Rough figures, taken from calculations and perturbed at random

According to approximate HSE06, V_Si in zinc-blende silicon carbide (remark: v_Si can rearrange into a lower defect) has an ε(0/-) − E_v of 1.64 eV.